# Learned estimates of DFT results for known or invented materials (not calculations)

orthorhombic aluminum tantalum oxide AlTaO4 in Pbcn, Se substitutional on Al
functional: an ML model of the study of a defect (r²SCAN, against HSE06's band edges)
remark: further charges may be stable
formation energy of the defect with the Fermi level at mid-gap, under growth conditions that favour it: 2.2 eV

CuCd2GaS4 in I-42m
functional: ML-r²SCAN+rVV10
r2SCAN-BTE orientationally averaged lattice thermal conductivity at 300 K in the isotopically pure limit: 6 W/mK